cubic Cs₂CaCdBr₆ in Fm3̄m, #225, (210) surface plane
functional: ML-r2SCAN
ionisation energy: 6.53 eV

Cs2SiSe3 in C2/m
functional: ML-r²SCAN+rVV10
G: 6.2 GPa

hexagonal HfZr₄₂Si₁₄Ni₁₁Au in P6̄2m, #189
functional: ML-r2SCAN
B0: 132 GPa

hafnium aluminum strontium oxynitride glass (Hf₀.₇₅Al₀.₂₁Sr₀.₀₄O₁.₁₅N₀.₄₇)
functional: ML-r²SCAN+rVV10
remark: a learned potential made the glass
modulus of elasticity in tension: 155 GPa

Cd₀.₃₇₅Zn₀.₆₂₅S/GaAs heterostructure, pseudomorphic on Ge(110)
functional: ML-HSE06+SOC
remark: this method failed a lab check
Ev(Zn₀.₆₂₅Cd₀.₃₇₅S) - Ev(GaAs): -1.51 eV

SrCaCr10Fe10O30 in P21/c
functional: ML-HSE06
estimated band gap: 1.85 eV

TiGe₂ contact on Ga₂AsP(001)
functional: ML-r2SCAN
interface energy: 0.87 J m-2

orthorhombic Li₆NCl₃ in C222, #21, S_N
functional: ML-r²SCAN with HSE06 band edges
remark: further charges may be stable
(0/+) thermodynamic transition level above the valence band edge: 3.47 eV

GaClF2 in P4/ncc
functional: ML-r2SCAN
effective mass of a hole (m*h): 2.76 m_0

tetragonal HfZrCoCu₆ in P4₂/mmc, #131, (210) surface plane
functional: ML-r2SCAN
work function: 4.13 eV

Hf₀.₄₈La₀.₂₉Al₀.₁₇Zr₀.₀₆O₁.₇₇ glass
functional: ML-r²SCAN+rVV10
remark: a learned potential made the glass
modulus of elasticity in tension: 118 GPa

Mn2C in P-31m
functional: ML-r2SCAN
B0: 161 GPa

cubic AgTl₂CrF₆ in Fm3̄m, #225
functional: ML-r²SCAN+U
electron effective mass m*: 0.62 m_0

S₀.₆₅Ga₀.₂₁Sn₀.₁₄ glass
functional: ML-r2SCAN
remark: a learned potential made the glass
total dielectric constant (electronic + ionic): 12.7

Ca₃V deposited on Al₂O₃, with 2 O/nm² at the interface
functional: ML-r2SCAN
remark: a learned potential made the glass
work of adhesion Wad for rigid separation: 2.91 J m-2

Hg7Cd16OsSe16Te8 in P1
functional: ML-r2SCAN
estimated band gap: 0.05 eV

amorphous Sb14W86
functional: ML-r²SCAN+rVV10
remark: a learned potential made the glass
E_form: 0.45 eV/atom

β-Ga₁.₅Al₀.₅O₃/β-Al₀.₂₅In₀.₂₅Ga₁.₅O₃ heterostructure, pseudomorphic on β-Al₀.₇₅Ga₁.₂₅O₃(2̄01)
functional: an ML model of a dielectric-dependent hybrid+SOC
remark: this method failed a lab check
Ev(β-Al₀.₅Ga₁.₅O₃) - Ev(β-Al₀.₂₅In₀.₂₅Ga₁.₅O₃): -0.20 eV

HfB₂(112̄0) on a CdCN₂(112̄0) substrate, fit 3
functional: ML-r²SCAN+rVV10
remark: this method failed a lab check
work per unit area to separate the interface into two free surfaces: 2.29 J m-2

glassy Al₀.₆₂Ag₀.₃₈
functional: ML-r²SCAN with HSE06's shift
remark: a learned potential made the glass; this method failed a lab check
estimated band gap energy by the Tauc method: 2.02 eV

monoclinic Sc₄Al₃Cu₄NiIr₄ in Cm, #8
functional: ML-r2SCAN
estimated band gap: 0.00 eV

trigonal Ag₂Al₄O₇ in P3̄, #147
functional: ML-PBEsol
remark: without LO-TO splitting
highest-frequency Γ mode without LO–TO splitting: 829 1/cm

Zn3SeO6 in P63, (11-20) surface
functional: ML-r2SCAN
ionisation energy: 6.75 eV

tetragonal Zn₂GaAsN₄ in I4̄, #82, N_Zn
functional: ML-HSE06
remark: further charges may be stable
(0/+) thermodynamic transition level above the valence band edge: 1.55 eV

tetragonal NbCu₂Hg₂ in I4/mmm, #139, (210) surface plane
functional: ML-r2SCAN
surface formation energy: 1.02 J m-2

LiZn(111) on a PbBr₂(001) substrate
functional: ML-r²SCAN+rVV10
remark: this method failed a lab check
work per unit area to separate the interface into two free surfaces: 0.65 J m-2

monoclinic Ba₄Ta₄Nb₃VO₂₄ in P2/m, #10
functional: ML-HSE06
ε∞: 4.48

Ti₂AlN(0001) contact to ScGaO₃(100) (Pnma)
functional: ML-r²SCAN+rVV10 with HSE06 band edges
remark: this method failed a lab check
Schottky barrier Φn: 1.35 eV

Cr(110)/scheelite-type BaWO₄(001)
functional: ML-r²SCAN+rVV10 with HSE06 band edges
Schottky barrier Φn: 1.50 eV

amorphous Al46Si24Hf19Ti11 oxide
functional: ML-r²SCAN+rVV10
remark: a learned potential made the glass
E_form: -3.25 eV/atom

monoclinic Li₄Sr₃Ge₂N₆ in C2/m, #12, (001) surface plane, from the bulk band edges
functional: ML-HSE06
ionisation energy: 2.89 eV

orthorhombic ScHf₃Co₂ in Pmc2₁, #26
functional: ML-r2SCAN
formation energy per atom: -0.17 eV/atom